La$_{3}$Mg$_{4}$Ge (I4/mcm) | ML-estimated c lattice parameter | 8.10 Å
Cd$_{0.47}$Zn$_{0.53}$O | ML-estimated direct energy gap | 2.54 electronvolts
Ta$_{3}$B$_{3.88}$Yb$_{0.12}$ | ML-estimated linear thermal expansion coefficient | 2.1 10⁻⁶/K
LaFeAsO$_{0.86}$F$_{0.14}$ | ML-estimated bulk modulus | 114 GPa
S$_{0.4}$Sb$_{0.6}$ | ML-estimated band gap | 1.14 eV
KCr$_{2}$Ru$_{2}$Cl$_{13}$ | ML-estimated thermal conductivity | 1.21 W/(m K)
Zr3SiP2 | ML-estimated atomic volume Ω | 17.6 Å³
Rb$_{3}$HoAs$_{2}$O$_{8}$ | ML-estimated atomic volume Ω | 17.2 Å³
KSrPSe$_{3}$S | ML-estimated band gap | 2.90 eV
LuGa | ML-estimated atomic volume Ω | 22 Å³
Ge2H2PdO4 | ML-estimated highest phonon frequency | 58.6 THz
CsAgTe | ML-estimated thermal conductivity | 2.12 W/(m K)